## V4CTe5 (space group C2/m), neutral carbon monovacancy, C-rich
ML-r2SCAN results
defect formation enthalpy ΔH_f: 1.60 eV

## Ti-In-Sn compound Ti12InSn3 (space group Pmmm), neutral tin monovacancy, Sn-rich
ML-r2SCAN results
defect formation enthalpy ΔH_f: 3.99 eV

## yttrium sulfide Y21S8 (space group I4/m), neutral yttrium monovacancy, Y-rich
ML-r2SCAN results
defect formation enthalpy ΔH_f: 0.94 eV

## TiPN2 (space group P4/mmm), neutral N vacancy, N-rich
ML-r2SCAN results
defect formation enthalpy ΔH_f: 0.65 eV

## As2POF13 (space group P2_1/c), neutral arsenic monovacancy, As-rich
ML-r2SCAN+rVV10 results
defect formation enthalpy ΔH_f: 11.31 eV

## LaPt2Si2 (space group P4/nmm), neutral Pt vacancy, Pt-rich
ML-r2SCAN+rVV10 results
defect formation enthalpy ΔH_f: 2.10 eV

## Ti2AgC (space group P63/mmc), neutral Ti vacancy, Ti-rich
ML-r2SCAN results
defect formation enthalpy ΔH_f: 3.97 eV

## CuWO4 (copper tungstate) (space group P-1), neutral tungsten monovacancy, W-rich
ML-r2SCAN+U results
defect formation enthalpy ΔH_f: 12.76 eV

## lead iridium oxide Pb3Ir4O14 (space group R-3m), neutral oxygen monovacancy, O-rich
ML-r2SCAN results
defect formation enthalpy ΔH_f: 0.48 eV

## Sr8HfC7O24 (space group I4mm), neutral C vacancy, C-rich
ML-r2SCAN results
defect formation enthalpy ΔH_f: 6.14 eV

## Mn4Ni2GeSi (space group P-4m2), neutral nickel monovacancy, Ni-rich
ML-r2SCAN results
defect formation enthalpy ΔH_f: 0.86 eV

## FeRu4Si (space group R-3m), neutral Ru vacancy, Ru-rich
ML-r2SCAN results
defect formation enthalpy ΔH_f: 1.47 eV

## BaBPO5 (space group P3121), neutral Ba vacancy, Ba-rich
ML-r2SCAN results
defect formation enthalpy ΔH_f: 11.78 eV

## lithium palladium selenide LiPdSe4 (space group P2/c), neutral selenium monovacancy, Se-rich
ML-r2SCAN results
defect formation enthalpy ΔH_f: 0.74 eV

## Ca3Pt4As4 (space group Immm), neutral As vacancy, As-rich
ML-r2SCAN results
defect formation enthalpy ΔH_f: 1.49 eV

## ordered In0.5Al0.5Sb (space group P-4m2), neutral antimony monovacancy, Sb-rich
ML-r2SCAN results
defect formation enthalpy ΔH_f: 3.21 eV

## magnesium manganese selenide MgMn3Se4 (space group P-43m), neutral magnesium monovacancy, Mg-rich
ML-r2SCAN results
defect formation enthalpy ΔH_f: 4.98 eV

## MnZn6Cu3Pd9Pt (space group I-4m2), neutral Pt vacancy, Pt-rich
ML-r2SCAN results
defect formation enthalpy ΔH_f: 1.63 eV

## ZrO2 (zirconia) (space group P-3m1), neutral zirconium monovacancy, Zr-rich
ML-r2SCAN+rVV10 results
defect formation enthalpy ΔH_f: 15.26 eV

## nickel niobium oxide Ni3Nb3O11 (space group Pn-3), neutral oxygen monovacancy, O-rich
ML-r2SCAN results
defect formation enthalpy ΔH_f: 1.60 eV

## lead silicide Pb3Si (space group Pmmn), neutral lead monovacancy, Pb-rich
ML-r2SCAN results
defect formation enthalpy ΔH_f: 0.60 eV

## Li2MgHfZrN4 (space group P2_1/m), neutral nitrogen monovacancy, N-rich
ML-r2SCAN results
defect formation enthalpy ΔH_f: 4.04 eV

## chromium magnesium telluride CrMgTe6 (space group C2/m), neutral chromium monovacancy, Cr-rich
ML-r2SCAN+rVV10 results
defect formation enthalpy ΔH_f: 2.32 eV

## C13H17NO3 (space group P-1), neutral oxygen monovacancy, O-rich
ML-r2SCAN+rVV10 results
defect formation enthalpy ΔH_f: 2.60 eV

## ordered Ti0.5Hf0.5O2 (space group C2/c), neutral hafnium monovacancy, Hf-rich
ML-r2SCAN results
defect formation enthalpy ΔH_f: 15.71 eV

## Sc-Rh-Cu-Ga compound Sc4Rh2CuGa (space group R-3m), neutral scandium monovacancy, Sc-rich
ML-r2SCAN results
defect formation enthalpy ΔH_f: 1.96 eV

## Y-Ag-Mg compound YAg8Mg4 (space group I4/mmm), neutral magnesium monovacancy, Mg-rich
ML-r2SCAN results
defect formation enthalpy ΔH_f: 1.31 eV

## potassium copper indium selenide K4CuIn5Se10 (space group Cc), neutral copper monovacancy, Cu-rich
ML-r2SCAN+rVV10 results
defect formation enthalpy ΔH_f: 0.76 eV

## Y-Ni-Sn compound Y12Ni6Sn (space group Im-3), neutral yttrium monovacancy, Y-rich
ML-r2SCAN results
defect formation enthalpy ΔH_f: 1.92 eV

## lithium iron oxide Li3FeO4 (space group I-43m), neutral oxygen monovacancy, O-rich
ML-r2SCAN results
defect formation enthalpy ΔH_f: 1.80 eV

## Ba9LiMg3ScSn7 (space group Ibam), neutral tin monovacancy, Sn-rich
ML-r2SCAN results
defect formation enthalpy ΔH_f: 2.79 eV

## protactinium boride PaB2 (space group P6/mmm), neutral boron monovacancy, B-rich
ML-r2SCAN results
defect formation enthalpy ΔH_f: 2.64 eV